Compound	Symmetry	System	Method	Remark	Result
orthorhombic FeY	Cmcm	(010) slab	ML-r2SCAN meta-GGA	-	surface energy 0.82 J/m2
YRh on SiGe(001)	-	-	ML-r²SCAN with HSE06 band edges	this method failed a lab check	electron barrier 0.41 eV
tetragonal NiAgPS3	P4/mbm	Ni_Ag	ML-HSE06 hybrid DFT	further charges may be stable	transition level above valence band (+1/0) 0.64 eV
CaBF4	Pnma	(013) surface, from the bulk band edges	ML-HSE06 hybrid DFT	-	ionization energy 6.32 eV
PdB2S4O16	P-1	-	ML-HSE06 hybrid DFT	-	estimated band gap 3.88 eV
C35H4	P-1	H migration by the vacancy mechanism, path: the easiest	ML-r²SCAN on a learned potential's paths	-	migration barrier 1.69 eV
rhombohedral SrSc8Fe9Te4Ru7	R-3m	(0001) slab	ML-RPBE	-	adsorption energy of CO by RPBE -1.28 eV
NbMo2CoB3	Cmcm	(130) surface	ML-r2SCAN meta-GGA	-	surface energy 3.19 J/m2
monoclinic ordered Ga1.5Al0.5O3	P21/c	Sn_Ga	ML-HSE06 hybrid DFT	further charges may be stable	transition level above valence band (0/-1) 4.55 eV
Ca11Al14O32	C2	Au on Al's site	an ML model of the study of a defect (r²SCAN, against HSE06's band edges, with one trapped carrier's self-interaction removed)	further charges may be stable	defect's formation energy in mid-gap, under the growth that favours it 3.28 eV
cubic IrNiCoAl6	F-43m	-	ML-r2SCAN meta-GGA	-	bulk modulus 146 GPa
In2Te3S2	C2/m	-	ML-r²SCAN+rVV10	-	estimated band gap 0.95 eV